A fluorine vacancy in orthorhombic Ca2BN2F (Pnma, No. 62) was studied in ML-r²SCAN with HSE06 band edges (remark: further charges may be stable), where its transition level above valence band (0/-1) equals 3.66 eV.
Within ML-DFT-HSE06, a native nitrogen interstitial in wurtzite-derived MoZn3N4 (remark: further charges may be stable) is found to have a transition level above valence band (0/-1) of 2.20 eV.